Formula, Symmetry, Functional, Elastic constant C33 [GPa]
ordered Ba0.25Sr1.75Sc3Ag4, No. 164, ML-r2SCAN, 68
Nd2CoO4, I4/mmm, ML-r2SCAN+U, 280